Neural-network predictions (not first-principles results)

Tl2HfMo3O12 (0001) surface (space group R32), from the bulk band edges by ML-HSE06 → ionization potential 7.45 eV
ordered Ba3Mg0.5Zn0.5 (space group I4/mmm) by ML-r2SCAN → Drude plasma frequency 2.10 eV
Sc2Si2O7 (space group P21/c) by ML-r2SCAN → static dielectric constant 10.3
two-layer Ni(SH)2 by ML-r²SCAN+rVV10 (remark: this method failed a lab check) → interlayer separation energy 0.445 J/m2
Al0.875In0.125N/In0.0625Al0.5Ga0.4375N on a (0001) Al0.1875Ga0.8125N substrate by ML-HSE06+SOC (remark: this method failed a lab check) → valence band lineup (In0.125Al0.875N measured from In0.0625Al0.5Ga0.4375N) -0.19 eV
Ba3Th4Co12Pt3 (space group R-3m) by ML-r2SCAN → intrinsic resistivity at 300 K 87 μΩ-cm
NaBr·2H2O (space group P21/c), Tb on Na's site by ML-DD-RSH-CAM (remark: further charges may be stable; 4f levels left out) → ε(0/+1) − E_v 6.85 eV
Hg0.25Mg0.75Se/In0.1875Al0.8125Sb on InP(001) by ML-HSE06+SOC (remark: this method failed a lab check) → valence band lineup (Hg0.25Mg0.75Se measured from In0.1875Al0.8125Sb) -1.81 eV
BaHgMgSb2 (space group Cmc21) by ML-r²SCAN+rVV10 → hole effective mass 0.324 m0
GaSb0.5As0.5/In0.625Al0.25Ga0.125As0.25P0.75 on a (001) Al0.125Ga0.875P substrate by ML-HSE06+SOC (remark: this method failed a lab check) → conduction band lineup (In0.625Al0.25Ga0.125As0.25P0.75 measured from GaAs0.5Sb0.5) -0.04 eV
monolayer WSSe (S side down) on a Ru (11-20) electrode by ML-r²SCAN+rVV10 → rigid work of separation 1.80 J/m2
In6WO12 (11-20) (R-3)/LaAlO3 (110) (Pm-3m) interface by ML-r²SCAN+rVV10 with HSE06 band edges → valence band lineup (In6WO12 measured from LaAlO3) -0.40 eV